1. Zr3S2 (Aem2): ML-DFT (r2SCAN) phonon contribution to the Helmholtz free energy (T = 50 K) 39.8 meV per atom
2. RbZrB3MoO10 (Pm): ML-DFT (r2SCAN) phonon contribution to the Helmholtz free energy (T = 50 K) 94.6 meV per atom